Estimated by a model fitted to DFT

Task: estimate the surrogate HSE06 result for C replacing a Te atom paired with Ge at a Zn site in ZnTe (space group F-43m).
Answer: binding energy (Fermi level at the conduction band's bottom) 0.32 eV